Surrogate-model predictions

ThSe(100) deposited on RbSmO₂(101̄1) by ML-r²SCAN+rVV10 (remark: this method failed a lab check: work of separation) → W_sep 0.7 J m⁻²
TaIr₃(111) deposited on B₁₃C₂(0001) by ML-r²SCAN+rVV10 → W_sep 5.6 J m⁻²
Sc(0001) on SrHfO3(001) (orthorhombic perovskite structure) by ML-r²SCAN+rVV10 (remark: this method failed a lab check: a work of adhesion's change between two substrates) → W_sep 2.2 J m⁻²
ThN(100) deposited on ErMg(110) by ML-r²SCAN+rVV10 → W_sep 2 J m⁻²
PrPt₂(110) deposited on Hf₅Ge₃(101̄0) by ML-r²SCAN+rVV10 → W_sep 4.2 J m⁻²
LaPb₃(110) deposited on Ta₄N₅(001) by ML-r²SCAN+rVV10 → W_sep 1.5 J m⁻²
PtGeSe(100) deposited on PbZrO₃(001) by ML-r²SCAN+rVV10 → W_sep 1.2 J m⁻²
MoP₂(010) deposited on RuIn₃(001) by ML-r²SCAN+rVV10 (remark: this method failed a lab check: work of separation) → W_sep 1.6 J m⁻²
Fddd TiGe2(010) on Pnma GdAlO3(110) by ML-r²SCAN+rVV10 (remark: this method failed a lab check: work of separation) → W_sep 1.4 J m⁻²
Pd₄S(100) deposited on BeO(101̄0) by ML-r²SCAN+rVV10 (remark: this method failed a lab check: work of separation) → W_sep 1 J m⁻²
Nb₂C(011̄1) (anti-CdI2 structure)/Sn(100) interface by ML-r²SCAN+rVV10 (remark: this method has passed no lab check, and failed one on pairs that react) → W_sep 2.3 J m⁻²
R-3m Sr2NI(0001) on Pnma SrY2O4(100) by ML-r²SCAN+rVV10 → W_sep 0.2 J m⁻²
Pmmn RuB2(100) on F-43m ZnSe(111)B by ML-r²SCAN+rVV10 (remark: this method failed a lab check: work of separation) → W_sep 1.3 J m⁻²
Al-ended Ti₂AlN(0001) (211 MAX structure)/Os(0001) interface by ML-r²SCAN+rVV10 (remark: this method has passed no lab check, and failed one on pairs that react) → W_sep 4.2 J m⁻²
Nb₂AlC(0001) deposited on CuAlS₂(103) by ML-r²SCAN+rVV10 (remark: this method failed a lab check: work of separation) → W_sep 3 J m⁻²
Au(111) deposited on VTc(111) by ML-r²SCAN+rVV10 → W_sep 3.3 J m⁻²
WN(101̄0) deposited on PdGa(110) by ML-r²SCAN+rVV10 → W_sep 1.4 J m⁻²
Lu₂WO₆(101) deposited on InNbO₄(010) by ML-r²SCAN+rVV10 → W_sep 2.1 J m⁻²
Ti₃O(101̄1) deposited on BaO₂(110) by ML-r²SCAN+rVV10 (remark: this method failed a lab check: work of separation) → W_sep 6 J m⁻²
Dy(0001) deposited on LiI(100) by ML-r²SCAN+rVV10 (remark: this method failed a lab check: work of separation) → W_sep 0.5 J m⁻²
NdSe₂(100) deposited on BiOF(001) by ML-r²SCAN+rVV10 → W_sep 0.6 J m⁻²
TiC(100) deposited on Cu₂CdSnS₄(001) by ML-r²SCAN+rVV10 (remark: this method failed a lab check: work of separation) → W_sep 0.9 J m⁻²
Ni₃S₂(101̄1) deposited on Ag₂SeO₄(111) by ML-r²SCAN+rVV10 (remark: this method failed a lab check: work of separation) → W_sep 0.9 J m⁻²
LaScO₃(010) (orthorhombic perovskite structure)/Pb(001) interface by ML-r²SCAN+rVV10 (remark: this method failed a lab check: a work of adhesion's change between two substrates) → W_sep 1 J m⁻²
La(001) on TiAl-ended Ti3AlC(111) (antiperovskite structure) by ML-r²SCAN+rVV10 (remark: this method has passed no lab check, and failed one on pairs that react) → W_sep 2.5 J m⁻²
HoTl(111) deposited on CdF₂(110) by ML-r²SCAN+rVV10 (remark: this method failed a lab check: work of separation) → W_sep 2.9 J m⁻²
PdGa(110) deposited on Sb₂S₃(100) by ML-r²SCAN+rVV10 (remark: this method failed a lab check: work of separation) → W_sep 0.9 J m⁻²
Fe(100) deposited on Ba₂ZrO₄(001) by ML-r²SCAN+rVV10 (remark: this method failed a lab check: work of separation) → W_sep 0.7 J m⁻²
TiSi₂(001) [Fddd] deposited on Rb₂S(111) by ML-r²SCAN+rVV10 (remark: this method failed a lab check: work of separation) → W_sep 0.4 J m⁻²
ScB₂(0001) deposited on PtSb(101̄0) by ML-r²SCAN+rVV10 → W_sep 3 J m⁻²
R-3m CuRhO2(01-12) on Fm-3m Li2S(110) by ML-r²SCAN+rVV10 → W_sep 1 J m⁻²
ThOTe(001) deposited on rhombohedral LaAlO₃(011̄2) by ML-r²SCAN+rVV10 → W_sep 0.3 J m⁻²